Every entry in this file is a machine-learned estimate of what the listed functional would return, not a calculated or measured result. Some random noise has been added.

Applied to Ti(0001) on paratellurite-structured TeO₂(101) with 7.0 atoms of Mg per square nanometre trapped beneath the film (remark: not checked against measurements), ML-predicted DFT-r2SCAN gives the relaxed film-substrate work of separation as 5.3 J/m2.
If ML-predicted DFT-r2SCAN is used for the Cu(111)/molybdite-structured MoO₃(100) interface after the addition of 4.6 N atoms per square nanometre (remark: not checked against measurements), the resulting work of separation (relaxed, with the impurity staying on whichever surface gives the lower energy) is 0.6 J/m2.
For Y-terminated aluminium diboride-structured YB₂(0001) coated with NiAl(110), with 12.8 atoms of S per square nanometre at the boundary (remark: not checked against measurements), we find the ML-predicted DFT-r2SCAN interfacial work of separation to be 0.99 J/m2.
For the binding energy (positive if they attract) (between neutral defects) for a pair made of Zn at a substitutional site and the Au interstitial (Zn(Ge)–Au(i)) in diamond-cubic germanium, the ML-predicted DFT-HSE06 value is about 1.17 eV.
At the ML-predicted DFT-HSE06 level, the binding energy (positive if they attract) (between neutral defects) for interstitial Al next to interstitial Pd in cubic Y2O3 (Ia-3) is 2.39 eV.
